Estimates for ideal, clean interfaces

Compound  Theory  Remark  Work of separation [J/m²]
MoSi2 (110) (I4/mmm) on Ag (111) (Fm-3m)  ML-r²SCAN+rVV10  -  2.3
YAg (100) (Pm-3m) on TaN (10-11) (P-62m)  ML-r²SCAN+rVV10  -  3.18
Ir (111) (Fm-3m) on Ta3AlC2 (0001) (P6_3/mmc)  ML-r²SCAN+rVV10  -  6.43
HfS3 (001) (P2_1/m) on RbErO2 (10-14) (R-3m)  ML-r²SCAN+rVV10  -  0.46
HfW2 (111) (Fd-3m) on TmTl (111) (Pm-3m)  ML-r²SCAN+rVV10  -  3.85
TlAlF4 (001) (P4/mmm) on ScF3 (100) (Pm-3m)  ML-r²SCAN+rVV10  -  0.23
Be (10-11) (P6_3/mmc) on BaO2H2 (001) (P2_1/c)  ML-r²SCAN+rVV10  this method failed a lab check: work of separation  0.44
TiO (20-1) (C2/m) on CuAl (11-2) (C2/m)  ML-r²SCAN+rVV10  -  2.13
R-3 ZnGeO3(0001) on P3121 AlPO4(0001)  ML-r²SCAN+rVV10  -  1.92
P63/mmc Ta2GaC(0001) on Pmmn Cu3Al(021)  ML-r²SCAN+rVV10  -  4.17
SrHg (110) (Pm-3m) on Pr2O2Te (101) (I4/mmm)  ML-r²SCAN+rVV10  this method failed a lab check: work of separation  0.89
TmTl (100) (Pm-3m) on GeS (100) (Pnma)  ML-r²SCAN+rVV10  this method failed a lab check: work of separation  2.35
Fddd TiSi2(001) on P212121 BaGeO3(001)  ML-r²SCAN+rVV10  this method failed a lab check: work of separation  0.96
Al (100) (Fm-3m) on NbC (100) (Fm-3m)  ML-r²SCAN+rVV10  -  1.69
Pm-3m NbRh3(100) on Pca21 ZrO2(100)  ML-r²SCAN+rVV10  this method failed a lab check: work of separation  2.27
Pt (110) (Fm-3m) on CaGe2O5 (100) (P-1)  ML-r²SCAN+rVV10  this method failed a lab check: work of separation  1.06
YNi2 (100) (Fd-3m) on Rb2Se3 (010) (Cmc2_1)  ML-r²SCAN+rVV10  this method failed a lab check: work of separation  2.33
IrGe (101) (Pnma) on Nb4AlC3 (0001) (P6_3/mmc)  ML-r²SCAN+rVV10  -  4.48
Au(001) on Li-ended LiAlO2(101) (γ-LiAlO2 structure)  ML-r²SCAN+rVV10  this method failed a lab check: a work of adhesion's change between two substrates  0.63
Pt(111) on TaN-ended TaN(10−11) (tungsten carbide structure)  ML-r²SCAN+rVV10  this method has passed no lab check, and failed one on pairs that react  3.7
Nb3Sn (100) (Pm-3n) on SrWO4 (001) (I4_1/a)  ML-r²SCAN+rVV10  this method failed a lab check: work of separation  1.73
Ti (10-10) (P6_3/mmc) on ScS (100) (Fm-3m)  ML-r²SCAN+rVV10  -  2.2
V2AlC (0001) (P6_3/mmc) on CdS (0001)A (P6_3mc)  ML-r²SCAN+rVV10  this method failed a lab check: work of separation  2.95
MoGe2 (100) (Pnma) on HfH2 (101) (I4/mmm)  ML-r²SCAN+rVV10  -  2.69
Pnma Ni2Ge(001) on Fm-3m Al(111)  ML-r²SCAN+rVV10  -  3.93
TiO2 (100) (P4_2/mnm) on BAs (110) (F-43m)  ML-r²SCAN+rVV10  -  0.55
FeAl6 (100) (Cmcm) on Ti (0001) (P6_3/mmc)  ML-r²SCAN+rVV10  -  3.65
LuIr2 (100) (Fd-3m) on TiSi (110) (Pnma)  ML-r²SCAN+rVV10  -  3.97
ScGe (001) (Cmcm) on TiO2 (101) (I4_1/amd)  ML-r²SCAN+rVV10  this method failed a lab check: work of separation  1.47
YIr2 (110) (Fd-3m) on Pd7Se2 (001) (P2_1/c)  ML-r²SCAN+rVV10  -  3.37
MoTe2 (001) (P2_1/m) on Mg2Sn (110) (Fm-3m)  ML-r²SCAN+rVV10  this method failed a lab check: work of separation  0.41
I4/mmm NbPd3(101) on R-3m NaTlO2(10-14)  ML-r²SCAN+rVV10  this method failed a lab check: work of separation  3.92